ML-r2SCAN+rVV10 with HSE06 band edges predicts that Pm-3m AuZn(110) on P-1 Sr2P2O7(001) (remark: this method failed a lab check) has an electron barrier height of 3.26 eV.

ML-r2SCAN gives hexagonal BaGa2SnS6 (P-6m2) an electronic part of the relative permittivity at the r²SCAN level of 5.57.

an ML model of a dielectric-dependent hybrid+SOC gives the β-AlGaO3/β-AlGa0.5In0.5O3 heterojunction (substrate: β-Al0.25In0.25Ga1.5O3(−201)) (remark: this method failed a lab check) a CBM of β-AlIn0.5Ga0.5O3 relative to β-AlGaO3 of -0.43 eV.

ML-HSE06+SOC gives the Cd0.8125Zn0.1875Se/Hg0.25Cd0.3125Mg0.4375Se heterojunction (substrate: InP(001)) (remark: this method failed a lab check) a VBM of Zn0.1875Cd0.8125Se relative to Hg0.25Cd0.3125Mg0.4375Se of 0.13 eV.

ML-r2SCAN+rVV10 predicts that trigonal TlAuIn2S4 (P-3m1) has a rigidity modulus of 15.7 GPa.

ML-r2SCAN and HSE06 predicts that monoclinic RbCaDySe3 (P21/m) has a low-frequency dielectric constant of 10.8.

ML-r2SCAN predicts that orthorhombic SrCa2Sb4 (Immm) has a plasma frequency ω_p of 3.43 eV.

an ML model of a dielectric-dependent hybrid+SOC predicts that the CaZrO3/Na0.5K0.5SbO3 heterojunction (substrate: LaInO3(001)) (remark: this method failed a lab check) has a VBM of CaZrO3 relative to K0.5Na0.5SbO3 of -0.11 eV.